Estimates, from a fitted model

compound | ML-estimated formation enthalpy per atom [eV/atom]
AgGd$_5$Te$_8$ -1.41
BaTl -0.51
Y$_4$In$_6$Se$_3$O$_{24}$ -2.17
Cs$_2$PbI$_6$ (No. 225) -1.05
YbC$_8$O$_5$ -0.74
La2O2P2 -2.59
OsAs -0.10
Cs(AgSe)$_2$ -0.59